Estimated by a model fitted to DFT

| Crystal | Method | Remark | Work of separation [J/m²] |
|---|---|---|---|
| film of CuInTe2(110) on KSmS2(10-14) | ML-predicted r2SCAN+rVV10 | - | 0.43 |
| film of Ir3Si4(100) on Sr(10-10) | ML-predicted r2SCAN+rVV10 | - | 2.46 |
| film of PrMg2(111) on Cr2AlC(0001) | ML-predicted r2SCAN+rVV10 | - | 3.2 |
| P21/c NdSe2(100) on P4/nmm AgLaOS(001) | ML-predicted r2SCAN+rVV10 | - | 1.12 |
| film of Mo2GaC(0001) on Tm(0001) | ML-predicted r2SCAN+rVV10 | - | 4 |
| film of Nb3Au(110) on V2C(110) | ML-predicted r2SCAN+rVV10 | - | 5.67 |
| film of Ta2AlC(0001) on GaAs(111)A | ML-predicted r2SCAN+rVV10 | this method failed a lab check: work of separation | 2.93 |
| film of GaAs(110) on Ge2ON2(110) | ML-predicted r2SCAN+rVV10 | - | 0.94 |
| film of Ti3SiC2(0001) on TaNi2(110) | ML-predicted r2SCAN+rVV10 | - | 4.56 |
| film of Tl(10-10) on Y3Ge4(001) | ML-predicted r2SCAN+rVV10 | - | 1.2 |
| P-6m2 WN(10-10) on F-43m ScNiSb(110) | ML-predicted r2SCAN+rVV10 | this method failed a lab check: work of separation | 1.42 |
| P6/mmm HfB2(10-11) on P63/mmc Ti2InN(0001) | ML-predicted r2SCAN+rVV10 | - | 4.35 |
| film of RbLaS2(0001) on Si(111) | ML-predicted r2SCAN+rVV10 | - | 0.31 |
| P-6m2 MoP(10-10) on P63/mmc Tc(0001) | ML-predicted r2SCAN+rVV10 | - | 4.48 |
| film of Mo2C(111) on CaMoO4(101) | ML-predicted r2SCAN+rVV10 | this method failed a lab check: work of separation | 1.64 |
| film of Ir(110) on SnSb2Te4(0001) | ML-predicted r2SCAN+rVV10 | this method failed a lab check: work of separation | 2.39 |
| film of PtSn(10-11) on ZrTe2(0001) | ML-predicted r2SCAN+rVV10 | - | 0.96 |
| P-3m1 HfS2(0001) on R3m MoS2(0001) | ML-predicted r2SCAN+rVV10 | - | 0.28 |
| Immm Ti3B4(001) on I41/amd Zr9S2(001) | ML-predicted r2SCAN+rVV10 | - | 3.36 |
| P6/mmm TiB2(10-12) on Pnma YF3(010) | ML-predicted r2SCAN+rVV10 | this method failed a lab check: work of separation | 0.85 |
| film of TaN(10-10) [P-62m] on HfB12(100) | ML-predicted r2SCAN+rVV10 | - | 4.16 |
| film of ScSe(100) on hexagonal Co(10-10) | ML-predicted r2SCAN+rVV10 | - | 2.64 |
| Pm-3m TbZn(110) on Pm-3m ScAl3(110) | ML-predicted r2SCAN+rVV10 | - | 2.22 |
| film of VB2(10-12) on Ir3Ge7(110) | ML-predicted r2SCAN+rVV10 | - | 3.35 |